# Estimates from a network trained on simulations for materials that may not exist (not calculations)

At the ML-DFT-r2SCAN level, Be2Ca3Mg3Zn7Zr3 in C2/m shows an estimated band gap of 0.00 eV. According to ML-DFT-r2SCAN, the a-Al2O3–RuFe interface (remark: a learned potential made the glass) has a work per unit area to separate the interface without relaxation of 1.64 J/m2. At the ML-DFT-r2SCAN level, LiMgO4V in Cmcm shows a static dielectric constant κ of 9.2. At the ML-DFT-r2SCAN level, a-SiO2/(Pm,Gd)Ox/a-HfO2 (Pm:Gd = 75:25 in the interlayer) (remark: a learned potential made the glass; this method failed a lab check; the HfO2 is largely crystalline) shows a ΔVt of -0.532 V. According to ML-DFT-r2SCAN, Ag9Bi3Ga4S15 in R3c (at 300 K) has an isotope-pure lattice thermal conductivity (LTC) of 0.34 W/mK. According to ML-r2SCAN+rVV10 with HSE06 band edges, P6/mmm YbSi2(11-21) on P-4m2 CdZnTe2(100) [zincblende (110)] (remark: this method failed a lab check) has an n-type barrier height of 0.71 eV. According to ML-r2SCAN+rVV10, Si7Ti4Y(2-13) in P-1 has a work function of 4.28 eV. At the ML-r2SCAN+rVV10 level, the Pt3Sn (111)–monolayer BiOCl interface shows an energy per unit area to separate the interface into unrelaxed slabs of 0.34 J/m2. At the ML-DFT-HSE06 level, LiNbRb2Se4 in Fddd shows an estimated band gap of 2.65 eV. According to ML-r2SCAN with HSE06's shift, glassy Si-Y-B-O-N (cation ratio Si:Y:B = 91:6:3, N/(N+O) = 0.66) (remark: a learned potential made the glass; this method failed a lab check) has an estimated optical band gap Eg from the Tauc plot of 4.66 eV. At the ML-r2SCAN+rVV10 level, amorphous Sr4As6S90 (remark: a learned potential made the glass) shows a Young's modulus E of 11.1 GPa. According to ML-DFT-r2SCAN, KNb3O8 in C2/c (remark: without LO-TO splitting) has a top zone-centre optical mode of 922 cm-1. According to ML-DFT-r2SCAN, GdTiZnZr in P4mm has a Drude plasma energy ħΩ_p of 2.87 eV. At the ML-DFT-r2SCAN level, Al2Cs3H4MnO10 in P2 shows an electronic part of the relative permittivity at the r²SCAN level of 2.86. At the ML-r2SCAN+rVV10 with HSE06 band edges level, the Rh (100)–monolayer GaS interface (remark: this method failed a lab check) shows an n-type barrier height of 1.05 eV. According to ML-r2SCAN with HSE06 band edges, a phosphorus vacancy in O7P2Pd2 in R-3m (in the growth that favours it most) (remark: further charges may be stable) has an energy of defect formation with the Fermi level at the gap centre of 5.64 eV. At the ML-r2SCAN with HSE06's shift level, glassy La-Si-Ta-O-N (cation ratio La:Si:Ta = 51:30:19, N/(N+O) = 0.5) (remark: a learned potential made the glass; this method failed a lab check) shows an estimated optical band gap Eg from the Tauc plot of 3.49 eV. According to ML-DFT-r2SCAN, P2PdSm2 in P6_3/mmc has an electron-phonon resistivity at 300 K of 58 μΩ cm. At the ML-DFT-r2SCAN level, the (01-12) surface of GaB in P-3 shows a work function of 4.25 eV. At the ML-r2SCAN+rVV10 level, GeRbS2SeTl in P-1 shows an estimated band gap of 2.03 eV. According to ML-r2SCAN+rVV10 with HSE06 band edges, a film of PbBrF (001) (P4/nmm) on Ga2O3 (100) (C2/m), coincidence cell 2 has a ΔEv (PbBrF relative to Ga2O3) of 0.23 eV. According to ML-r2SCAN+rVV10, SrIn2O4 (001) (Pnma) on PbTe (110) (Fm-3m), coincidence cell 2 (remark: this method failed a lab check) has a work of separation W_sep of 0.70 J/m2. At the ML-r2SCAN+rVV10 level, glassy Mg0.53W0.47Ox (remark: a learned potential made the glass) shows a Young's modulus E of 66 GPa. According to ML-DFT-r2SCAN, Sc6CoN2 in P-62m has a formation enthalpy of -0.92 eV atom⁻¹.